Calculated results with some random noise added

We ran approximate HSE on the Cd(Ga)-S(N) complex in wurtzite gallium nitride [P63mc] and found that its transition level above valence band (+1/0) is -0.19 eV.